Surrogate-model predictions

CaS(100) (Fm-3m) on LaAsTe(101) (Pnma); ML-estimated r2SCAN+rVV10; work of separation per unit area: 0.49 J/m2